## HfIr2Ru (Fm-3m)
ML-DFT (r2SCAN) results
cohesive energy Ec including the spin-orbit interaction: 6.78 eV atom⁻¹

## olivine Mn2GeS4, T = 300 K
ML-DFT (r2SCAN) results
mode-heat-capacity-weighted average anharmonic linewidth as a percentage of frequency: 3.17